1. Sc (0001)–TaC (001) (rock salt type) interface: ML-r2SCAN+rVV10 (remark: this method failed a lab check) work of separation 3.35 J/m²
2. Ge19N13Nb2Sb4Si26 in Pmmm, no. 47, neutral missing N atom, at the N-rich extreme: ML-r²SCAN formation energy 3.41 eV
3. Nd2O6SeV in Cm, no. 8: ML-HSE (remark: 4f levels left out) estimated band gap 2.86 eV
4. Ca in an hcp Co matrix (T = 500 K): ML-r²SCAN free energy of segregation to grain boundaries -1.39 eV
5. CeCo9Si4 in I4/mcm, no. 140: ML-r²SCAN shear modulus 75 GPa
6. (11-20) Ba3NaO6Ta surface in R-3c, no. 167: ML-r²SCAN ionization potential 3.39 eV
7. Pt (111)–TaB (101) (CrB type) interface: ML-r2SCAN+rVV10 (remark: this method failed a lab check) work of separation 4.78 J/m²
8. (10-11) BaCu2Si surface in R-3m, no. 166: ML-r²SCAN work function 2.99 eV
9. amorphous La55Sn40Al5 oxide: ML-r2SCAN+rVV10 (remark: a learned potential made the glass) formation energy -2.90 eV/atom
10. (10-11) Cd3Mg surface in P63/mmc, no. 194: ML-r2SCAN+rVV10 work function 4.12 eV
11. CuErO8W2 in P-1, no. 2: ML-r2SCAN and HSE06 electronic permittivity 4.56
12. Gd11O24Y5 in C2, no. 5: ML-r2SCAN and HSE06 static dielectric constant 13.4
13. glassy (Ta2O5)0.838(In2O3)0.067(CaO)0.095: ML-r2SCAN with HSE06's shift (remark: a learned potential made the glass; this method failed a lab check) estimated Tauc gap 4.65 eV
14. Ba3GaSb3 in Pnma, no. 62: ML-r²SCAN electronic permittivity by r2SCAN 10.7
15. RhIn7Sb2Te6 in P1: ML-HSE estimated band gap 0.59 eV
16. (100) BiMgNa3 surface in P21/m, no. 11: ML-r2SCAN+rVV10 work function 2.57 eV
17. LaZn4/ZnS (110): ML-r2SCAN with HSE06 band edges (remark: this method failed a lab check) electron barrier 1.05 eV
18. In0.8125Al0.1875As/In0.375Ga0.625As0.5625P0.4375 heterojunction grown on InP(001): ML-HSE06+SOC (remark: this method failed a lab check) hole barrier from the first layer into the second 0.03 eV
19. (010) BaMgO5W surface in P-1, no. 2, from the bulk band edges: ML-r²SCAN ionization potential 6.40 eV
20. Cs3LaAc2S6 in C2/m: ML-r2SCAN+rVV10 mean electron effective mass 0.58 electron masses
21. Zr0.6Ti0.4O1.71N0.19–Si interface: ML-r2SCAN with hybrid band edges (remark: a learned potential made the glass; this method failed a lab check) electron barrier 0.38 eV
22. F6SnTa3 in Pm-3m, no. 221: ML-r²SCAN resistivity at 300 K 98 μΩ cm
23. glassy Ga11Ge13Sb10Se66 (at.%): ML-r2SCAN+D3 (remark: a learned potential made the glass) estimated gap without tail states 1.68 eV
24. PtGe2/Si (100): ML-r2SCAN with HSE06 band edges (remark: this method failed a lab check) electron barrier 0.72 eV